Crystal & Space group & System & Theory & Remark & Ionization energy [eV] \\
\hline
Zn2GaAl5Si2N10 & P-1 & (001) surface & ML-DFT (r2SCAN) & - & 5.57 \\
CuVO$_2$(10-14) slab & R-3m, #166 & - & ML-DFT (r2SCAN) & - & 4.07 \\
Zn(OH)F(100) slab & Pnma, #62 & - & ML-DFT (r2SCAN) & - & 6.57 \\
Rb$_4$SeO$_5$(110) slab & I4, #79 & - & ML-DFT (r2SCAN) & - & 2.84 \\
AlOF(010) slab & Pca2$_1$, #29 & - & ML-r2SCAN+rVV10 & - & 8.92 \\
P$_2$Te$_2$O$_9$(010) slab & Fdd2, #43 & - & ML-DFT (r2SCAN) & - & 8.50 \\
RbBaPO$_4$(001) slab & P4/nmm, #129 & - & ML-r2SCAN+rVV10 & - & 3.94 \\
Sr$_2$MgMoO$_6$(111) slab & P2$_1$/c, #14 & - & ML-DFT (r2SCAN) & - & 5.99 \\
RaDy2O6 & P-31m & (10-10) surface & ML-DFT (r2SCAN) & 4f levels left out & 4.46 \\
La2W3O12 & P-1 & (001) surface & ML-DFT (r2SCAN) & - & 8.07 \\
Mg$_2$VO$_3$(PO$_4$) & Cm, #8 & (210) facet & ML-r2SCAN+rVV10 & - & 7.49 \\
YCu$_2$O$_4$(20-1) slab & C2/c, #15 & - & ML-r2SCAN+U+rVV10 & - & 5.51 \\
ordered ZnTe$_{0.5}$S$_{0.5}$(010) slab & Cm, #8 & - & ML-r2SCAN+rVV10 & - & 5.71 \\
MgPbTa4O12 & Cmmm & (010) surface & ML-DFT (r2SCAN) & - & 7.06 \\
La$_3$AsTe$_3$(110) slab & I4$_1$32, #214 & - & ML-r2SCAN+rVV10 & - & 4.86 \\
Cu2FeSiS4 & Pmn21 & (010) surface & ML-DFT (r2SCAN) & - & 5.14 \\